ScZr9Al2 (P4/mmm, #123) by ML-r2SCAN → B/G ratio 1.92
interface of InP with Al0.75Ga0.25As0.75P0.25 on a (001) InP substrate by ML-HSE06 + spin-orbit coupling → estimated bandgap of InP 1.39 eV
TiCrP2 (P3_121, #152) by ML-r2SCAN → α_s (opaque sample) 48.3 %
ThFe12 (I-4m2, #119) by ML-r2SCAN → universal elastic anisotropy (A_U) 0.33